# Neural-network predictions for known or invented materials

[ML-r2SCAN+U] orthorhombic F6 Ni2 Zn1 [No. 58]: largest spin moment within a sphere = 1.77 μB
[ML-r2SCAN+U] orthorhombic Ga1 La1 Mn1 O5 [No. 55]: largest spin moment within a sphere = 2.59 μB
[ML-r2SCAN+U] hexagonal Ba5 O13 V3 [No. 176]: largest spin moment within a sphere = 0.74 μB
[ML-r2SCAN] rhombohedral Ir3 La2 Pd1 [No. 166]: largest spin moment within a sphere = 0.24 μB